CaAl2S4 in Cc | ML-r²SCAN | electronic permittivity by r2SCAN: 4.42
La₃Tc on a-Al₂O₃ | ML-r²SCAN (remark: a learned potential made the glass; this method failed a lab check) | effective work function: 3.35 eV